Neural-network predictions (not simulated directly)

Q: What does ML-r2SCAN+rVV10 give for copper(110) grown on vanadium dihydride (110) (remark: this method failed a lab check)?
A: The W_sep is 2.77 J/m2.

Q: What does ML-DFT (r2SCAN) give for the (111) surface of Ti2Pt2Au (P4/mbm)?
A: The OH adsorption energy (r2SCAN) is -1.76 eV.

Q: What does ML-r2SCAN+rVV10 give for Rb9TmTe6 (P42/mnm)?
A: The CBM effective mass is 0.37 m0.

Q: What does ML-hybrid DFT (HSE06) give for terbium incorporated on the titanium sublattice in Ca2ZrTiSi2O10 (P-1) (remark: further charges may be stable; 4f levels left out)?
A: The acceptor level (0/-1) above Ev is 1.07 eV.

Q: What does ML-DFT (r2SCAN) give for Mg2HgTe3 (Cmc21) (temperature: 300)?
A: The r2SCAN-BTE orientationally averaged lattice thermal conductivity at room temperature in the isotopically pure limit is 1.33 W m⁻¹ K⁻¹.

Task: estimate the ML-r2SCAN+rVV10 with HSE06 band edges result for the aluminum(001)–orthorhombic perovskite-structured sodium tantalate (010) interface.
Answer: electron injection barrier 0.05 eV

Task: estimate the ML-r2SCAN+rVV10 result for PaSbS4 (Pm).
Answer: K0 29.2 GPa

Q: What does ML-r2SCAN and r2SCAN+rVV10 give for AgAuI3 (C2/m)?
A: The total (electronic + ionic) dielectric constant is 11.8.

Q: What does ML-DFT (r2SCAN) give for Rh at infinite dilution in bcc W?
A: The solution energy E_sol (elemental solute reference) is 0.97 eV.

Q: What does ML-r2SCAN+rVV10 give for a-Si17.3Sc12.4Zr5.7O64.6 (remark: a learned potential made the glass)?
A: The E-modulus is 93 GPa.

Task: estimate the ML-DFT (r2SCAN) result for a dilute Bi solute in Co (Fm-3m).
Answer: solution energy E_sol (elemental solute reference) 2.52 eV

Task: estimate the ML-hybrid DFT (HSE06) result for gallium incorporated on the tin sublattice in Mg2SnSiP4 (I-4) (remark: further charges may be stable).
Answer: acceptor level (0/-1) above Ev 0.20 eV